interface of InP with Al<sub>0.75</sub>In<sub>0.25</sub>As, pseudomorphic on Cd<sub>0.0625</sub>Mg<sub>0.9375</sub>Se(110) / ML-HSE06+SOC (remark: this method failed a lab check) / band offset CBM(In<sub>0.25</sub>Al<sub>0.75</sub>As) − CBM(InP): 0.53 eV